Surrogate-model predictions

At the ML-predicted r²SCAN+rVV10 level, Pm-3m CoGa(111) on P-1 Bi4O7(010) (remark: this method failed a lab check: work of separation) shows a W_sep of 1.7 J/m². According to ML-predicted r²SCAN+rVV10, Th(110) (Fm-3m)/NiGe(011) (Pnma) has a W_sep of 3.1 J/m². At the ML-predicted r²SCAN+rVV10 level, Co(0001) (P6₃/mmc)/BaAu₂P₄(001) (Fddd) (remark: this method failed a lab check: work of separation) shows a W_sep of 2.8 J/m². At the ML-predicted r²SCAN+rVV10 level, NbAs(101) (I4₁md)/Ta₂AlC(0001) (P6₃/mmc) shows a W_sep of 4.1 J/m². At the ML-predicted r²SCAN+rVV10 level, Al(110) (Fm-3m)/CuRhO₂(01-12) (R-3m) (remark: this method failed a lab check: work of separation) shows a W_sep of 2.6 J/m². At the ML-predicted r²SCAN+rVV10 level, ScRh₃(110) (Pm-3m)/HoMg(100) (Pm-3m) shows a W_sep of 4.3 J/m². At the ML-predicted r²SCAN+rVV10 level, Lu₂Ti₂O₇(110) (Fd-3m)/BaTiO₃(100) (P4mm) shows a W_sep of 1.2 J/m². At the ML-predicted r²SCAN+rVV10 level, YSi(111) (Cmcm)/SrTiO₃(100) (Pm-3m) (remark: this method failed a lab check: work of separation) shows a W_sep of 1.4 J/m².